According to ML-r²SCAN, the a-ZrO2/GaNb interface (remark: a learned potential made the glass) has an unrelaxed work of adhesion of 1.29 J/m². According to ML-r²SCAN, crystalline NbZr on amorphous Al2O3 (remark: a learned potential made the glass) has an unrelaxed work of adhesion of 3.66 J/m². According to ML-r²SCAN, the a-Al2O3/RhLa interface (remark: a learned potential made the glass) has an unrelaxed work of adhesion of 2.31 J/m². At the ML-r²SCAN level, the a-ZrO2/crystalline Nb3W interface (remark: a learned potential made the glass) shows an unrelaxed work of adhesion of 3.38 J/m². At the ML-r²SCAN level, the a-Al2O3/Os3Be interface (remark: a learned potential made the glass) shows an unrelaxed work of adhesion of 2.26 J/m². According to ML-r²SCAN, the a-SiO2/Zr3Pt interface (remark: a learned potential made the glass) has an unrelaxed work of adhesion of 2.80 J/m². According to ML-r²SCAN, the a-Al2O3/SrZr interface (remark: a learned potential made the glass) has an unrelaxed work of adhesion of 2.52 J/m². According to ML-r²SCAN, the a-SiO2/IrPd interface (remark: a learned potential made the glass) has an unrelaxed work of adhesion of 0.36 J/m². According to ML-r²SCAN, the a-Al2O3/Ni3Hf interface, with 2 O/nm² at the interface (remark: a learned potential made the glass) has an unrelaxed work of adhesion of 2.74 J/m². At the ML-r²SCAN level, the a-HfSiO4/Al3La interface (remark: a learned potential made the glass) shows an unrelaxed work of adhesion of 1.65 J/m². According to ML-r²SCAN, the a-ZrO2/Al3Mg interface (remark: a learned potential made the glass) has an unrelaxed work of adhesion of 2.03 J/m². According to ML-r²SCAN, the a-ZrO2/CrAl interface (remark: a learned potential made the glass) has an unrelaxed work of adhesion of 2.16 J/m². At the ML-r²SCAN level, the a-ZrO2/crystalline Mo3NbC4 interface (remark: a learned potential made the glass) shows an unrelaxed work of adhesion of 1.45 J/m². At the ML-r²SCAN level, the a-HfSiO4/Ga3Sr interface (remark: a learned potential made the glass) shows an unrelaxed work of adhesion of 1.53 J/m². At the ML-r²SCAN level, MnLu on amorphous ZrO2 (remark: a learned potential made the glass) shows an unrelaxed work of adhesion of 4.07 J/m². According to ML-r²SCAN, the a-HfO2/largely disordered MgW interface, with 2 O/nm² at the interface (remark: a learned potential made the glass) has an unrelaxed work of adhesion of 3.34 J/m².